Task: estimate the ML-DFT (r2SCAN) result for amorphous Si74W19Ga7 oxynitride with 50% N (remark: a learned potential made the glass).
Answer: DC dielectric constant 8